ML estimates for possibly hypothetical materials (not calculations).

GaAs/In₀.₁₂₅Al₀.₁₂₅Ga₀.₇₅As₀.₉₃₇₅Sb₀.₀₆₂₅ heterostructure, pseudomorphic on GaAs(001) / ML-HSE06 + SOC (remark: this method failed a lab check) / electron barrier from the first layer into the second: -0.04 eV
GaSb/InAs0.875P0.125 on InAs(001) / ML-HSE06 + SOC (remark: this method failed a lab check) / electron barrier from the first layer into the second: -0.85 eV
Al₀.₈₁₂₅In₀.₁₈₇₅N/Ga₀.₈₁₂₅Al₀.₁₈₇₅N heterostructure, pseudomorphic on GaN(0001) / ML-HSE06 + SOC (remark: this method failed a lab check) / electron barrier from the first layer into the second: -0.11 eV
AlAs0.5Sb0.5/InAs0.125P0.875 on InP(110) / ML-HSE06 + SOC (remark: this method failed a lab check) / electron barrier from the first layer into the second: -0.61 eV
InP₀.₄₃₇₅As₀.₅₆₂₅/In₀.₅₆₂₅Al₀.₄₃₇₅As₀.₇₅Sb₀.₂₅ heterostructure, pseudomorphic on InAs(001) / ML-HSE06 + SOC (remark: this method failed a lab check) / electron barrier from the first layer into the second: 0.41 eV
AlAs/In₀.₁₈₇₅Al₀.₁₂₅Ga₀.₆₈₇₅As heterostructure, pseudomorphic on In₀.₁₂₅Al₀.₈₇₅As(001) / ML-HSE06 + SOC (remark: this method failed a lab check) / electron barrier from the first layer into the second: -0.24 eV
Cd₀.₁₈₇₅Zn₀.₈₁₂₅S/Ga₀.₂₅In₀.₇₅P heterostructure, pseudomorphic on In₀.₃₁₂₅Ga₀.₆₈₇₅As(110) / ML-HSE06 + SOC (remark: this method failed a lab check) / electron barrier from the first layer into the second: 0.05 eV
Ge₀.₈₁₂₅Si₀.₁₈₇₅/Ge₀.₅Si₀.₅ heterostructure, pseudomorphic on Si(001) / ML-HSE06 + SOC (remark: this method failed a lab check) / electron barrier from the first layer into the second: -0.13 eV
InAs₀.₁₈₇₅P₀.₃₇₅Sb₀.₄₃₇₅/In₀.₁₂₅Al₀.₇₅Ga₀.₁₂₅As₀.₁₈₇₅Sb₀.₈₁₂₅ heterostructure, pseudomorphic on InAs(001) / ML-HSE06 + SOC (remark: this method failed a lab check) / electron barrier from the first layer into the second: 0.98 eV
Si0.875Sn0.125/Al0.125Ga0.875As0.75P0.25 on In0.269Ga0.731As(110) / ML-HSE06 + SOC (remark: this method failed a lab check) / electron barrier from the first layer into the second: 0.25 eV
GaP₀.₃₇₅As₀.₆₂₅/Mg₀.₁₂₅Zn₀.₈₇₅Se heterostructure, pseudomorphic on GaAs(110) / ML-HSE06 + SOC (remark: this method failed a lab check) / electron barrier from the first layer into the second: -0.04 eV
In0.75Al0.25As/In0.5Ga0.5As0.9375P0.0625 on InP(001) / ML-HSE06 + SOC (remark: this method failed a lab check) / electron barrier from the first layer into the second: -0.14 eV